Surrogate-model predictions

Within ML-r2SCAN+rVV10, Pm-3m VTc(110) on Fd-3m ZnGa2O4(110) (remark: this method failed a lab check: work of separation) is found to have a work of separation (WoS) of 2.15 J/m².

Within ML-r2SCAN+rVV10, cubic CoSi$_2$(110)/cubic KHgF$_3$(110) (remark: this method failed a lab check: work of separation) is found to have a work of separation (WoS) of 1.89 J/m².

Within ML-r2SCAN+rVV10, tetragonal NbAs(101)/rhombohedral KTbS$_2$(0001) (remark: this method failed a lab check: work of separation) is found to have a work of separation (WoS) of 0.32 J/m².

Cd(0001) on a MoB(110) substrate was studied in ML-r2SCAN+rVV10 (remark: this method has passed no lab check, and failed one on pairs that react), where its interfacial cleavage energy equals 1.89 J/m².

Within ML-r2SCAN+rVV10, I4/m Nb21S8(100) on Pna21 BeSiN2(010) (remark: this method failed a lab check: work of separation) is found to have a work of separation (WoS) of 2.42 J/m².

Within ML-r2SCAN+rVV10, orthorhombic CaCl$_2$(010)/antifluorite K$_2$S(110) is found to have a work of separation (WoS) of 0.56 J/m².

Within ML-r2SCAN+rVV10, cubic SrHg(100)/cubic ScSe(100) is found to have a work of separation (WoS) of 1.07 J/m².

Within ML-r2SCAN+rVV10, I4/mcm Mo5Si3(100) on R-3m MgCN2(11-20) (remark: this method failed a lab check: work of separation) is found to have a work of separation (WoS) of 0.89 J/m².

antifluorite Ir$_2$P(111)/fcc Al(111) was studied in ML-r2SCAN+rVV10, where its work of separation (WoS) equals 3.73 J/m².

Within ML-r2SCAN+rVV10, pyrochlore Bi$_2$Ir$_2$O$_7$(111)/hexagonal Ru(0001) is found to have a work of separation (WoS) of 3.08 J/m².

Within ML-r2SCAN+rVV10, Im-3m Na(110) on Pbcn W2C(101) is found to have a work of separation (WoS) of 1.53 J/m².

Ag(001) on a PtSi(111) substrate was studied in ML-r2SCAN+rVV10 (remark: this method has passed no lab check, and failed one on pairs that react), where its interfacial cleavage energy equals 2.1 J/m².

Within ML-r2SCAN+rVV10, Cmcm YSi(010) on P63/mmc Ti2AlN(10-10) is found to have a work of separation (WoS) of 1.27 J/m².

I4/mmm MoSi2(110) on R-3m As(0001) was studied in ML-r2SCAN+rVV10, where its work of separation (WoS) equals 1.24 J/m².

Pm-3m SrHg(100) on P-6m2 GaSe(0001) was studied in ML-r2SCAN+rVV10 (remark: this method failed a lab check: work of separation), where its work of separation (WoS) equals 0.77 J/m².

Within ML-r2SCAN+rVV10, tetragonal Nb$_5$Te$_4$(110)/fcc Al(110) is found to have a work of separation (WoS) of 0.84 J/m².

La(001) on a graphite-type C(0001) substrate was studied in ML-r2SCAN+rVV10 (remark: this method failed its lab check), where its interfacial cleavage energy equals 0.88 J/m².

orthorhombic BaCl$_2$(100)/PbFCl-type BaHBr(001) was studied in ML-r2SCAN+rVV10, where its work of separation (WoS) equals 0.56 J/m².

P-3m1 Zr5Te6(10-10) on P-3m1 PtTe2(0001) was studied in ML-r2SCAN+rVV10, where its work of separation (WoS) equals 0.41 J/m².

fcc Co(111)/hexagonal MoS$_2$(0001) was studied in ML-r2SCAN+rVV10 (remark: this method failed a lab check: work of separation), where its work of separation (WoS) equals 1.27 J/m².

Pm-3m TmAu(110) on I-42d SiO2(101) was studied in ML-r2SCAN+rVV10 (remark: this method failed a lab check: work of separation), where its work of separation (WoS) equals 2.74 J/m².

Within ML-r2SCAN+rVV10, Cu(001) on PbWO4(101) (scheelite structure) (remark: this method failed a lab check: a work of adhesion's change between two substrates) is found to have an interfacial cleavage energy of 0.72 J/m².

Within ML-r2SCAN+rVV10, monoclinic Nb$_2$O$_5$(100)/orthorhombic CaCl$_2$(110) is found to have a work of separation (WoS) of 0.65 J/m².

Within ML-r2SCAN+rVV10, Ce(111) on a Na$_2$O(111) substrate (remark: this method failed a lab check: a work of adhesion's change between two substrates) is found to have an interfacial cleavage energy of 0.98 J/m².

Within ML-r2SCAN+rVV10, Pm-3m TlBr(100) on I-42m Zr3GeO8(001) is found to have a work of separation (WoS) of 0.23 J/m².

hexagonal Cr$_2$AlC(10-10)/cubic TiC(100) was studied in ML-r2SCAN+rVV10, where its work of separation (WoS) equals 1.81 J/m².

Within ML-r2SCAN+rVV10, Cu₃Al(100)/RbLaS₂(0001) (remark: this method failed a lab check: work of separation) is found to have a work of separation (WoS) of 0.32 J/m².

Within ML-r2SCAN+rVV10, cementite-type Cr$_3$C(001)/tetragonal Nb$_5$Si$_3$(100) is found to have a work of separation (WoS) of 5.1 J/m².

Within ML-r2SCAN+rVV10, I4/mmm Gd2BiO2(001) on Pnnm CrB4(101) is found to have a work of separation (WoS) of 2.84 J/m².

Within ML-r2SCAN+rVV10, cubic ScAl$_3$(110)/rhombohedral Ni$_3$Se$_2$(01-12) is found to have a work of separation (WoS) of 1.91 J/m².

Within ML-r2SCAN+rVV10, hexagonal C(0001)/cubic GeTe(100) (remark: this method failed a lab check: work of separation) is found to have a work of separation (WoS) of 0.3 J/m².

Within ML-r2SCAN+rVV10, hexagonal TaSi$_2$(0001)/rhombohedral InSe(0001) (remark: this method failed a lab check: work of separation) is found to have a work of separation (WoS) of 0.67 J/m².